To the reader: each result here is what a machine-learned model estimates the named functional would give, not a calculation or measurement. Some random noise has been added.

Density functional theory with ML-predicted hybrid DFT (HSE06) puts the trapping energy (energy released when the neutral cluster binds one more neutral interstitial) for the defect in diamond-cubic germanium made by adding the Hf_i defect to a vacancy whose nearest neighbours include two C at 5.6 eV.
As for the Sb-Sb pair (Sb_Si–Sb_Ge) in zinc blende GeSi (chemically ordered alloy), the binding energy E_b for neutral defects (> 0 is attractive) with ML-predicted hybrid DFT (HSE06) comes out at 0.1 eV.
With the ML-predicted hybrid DFT (HSE06) functional, the pair binding energy (neutral pair from neutral constituents, energy released on pairing) for a complex of Nb substituting for Si and La substituting for Ge in zinc-blende Si₀.₅Ge₀.₅ (long-range-ordered alloy) works out to 3.7 eV.
Within the ML-predicted DFT (r2SCAN) approximation, the segregation energy (minimum dopant energy over interface sites minus its energy within the semiconductor) for an interface between barium monosilicide (relaxed from COD 2311051) and silicon (001) containing interstitial Li (remark: an idealized interface) takes the value about -0.70 eV.
The ML-predicted hybrid DFT (HSE06) result for the capture energy (drop in energy on adding one neutral interstitial to the neutral cluster) of the N_i defect held at a complex of one vacancy and one Sn on adjoining lattice sites in α-germanium is about 2.8 eV.
ML-predicted DFT (r2SCAN) | aluminum (001) on dimolybdenum carbide (110) with 4.2e14 atoms/cm² of S where the two meet (remark: not checked against measurements) | work of separation after relaxation | 1.25 J m-2
According to ML-predicted DFT (r2SCAN), the bulk-to-interface segregation energy for a single Cl interstitial at the buried interface of lutetium-covered silicon (110) (remark: an idealized interface) equals -4.5 eV.
Property: relaxed separation work; system: the interface between rhodium (001) and baddeleyite-structured hafnium oxide (-111) containing C at a dose of 1.4e15 cm^-2 (remark: not checked against measurements); ML-predicted DFT (r2SCAN) value: about 0.1 J m-2.
The ML-predicted hybrid DFT (HSE06) prediction for the pairing energy for neutral pair from neutral constituents (positive if bound) of a chlorine–oxygen defect pair (Cl_{As}–O_{As}) in AlAs (aluminium arsenide) is 0.97 eV.
At the ML-predicted hybrid DFT (HSE06) level, the overall cluster binding energy (all species neutral, positive when more stable than the fully separated parts) for a vacancy whose nearest neighbours include three Zn and one Ge in diamond cubic Si (Fd-3m) is 6.0 eV.
Question: For a nearest-neighbor W_{i}–C_{i} pair in Ge, what is the Eb (neutral pair from neutral constituents, energy released on pairing) in ML-predicted hybrid DFT (HSE06)? Answer: 2.25 eV.
System: aluminum (001)/vanadium nitride (001) with an amount of C equivalent to 1/2 ML between film and substrate (remark: not checked against measurements); functional: ML-predicted DFT (r2SCAN); relaxed separation work: about 0.6 J m-2.
ML-predicted hybrid DFT (HSE06) interstitial binding energy (relative to the existing neutral cluster and a distant neutral interstitial, positive if bound) for the vacancy-centred As2V cluster in Si with an interstitial Na atom attached: about 2.8 eV.
